Estimates, from a fitted model

For each compound: ML-estimated heat of formation [eV/atom]; ML-estimated volume per atom [Å³]
Co1 Os4 Ti1 U2: -0.30, 16.21
B3 Ce1 O10 Pa1 Tm1: -3.4, 12.08
Am1 Pt2: -1.0, 18.50
ThTeO4: -2.7, 14.90
Zr0.94U0.06B5.9: -0.36, 9.13
thorium ditelluride (ThTe₂): -1.4, 30.8
H8 S8 U1: -0.44, 17.21
UNi9Te7: -0.35, 18.78
La2 O6 U1: -3.7, 15.02
Cs2 Fe2 O10 Si2 U1: -2.7, 16.44